ML estimates for known or invented materials

[ML-DFT (r2SCAN)] iron-tungsten-silicon-nitrogen glass (59 at.% Fe, 8 at.% W, 9 at.% Si and 24 at.% N) (remark: a learned potential made the glass): ΔEf = 0.0 eV per atom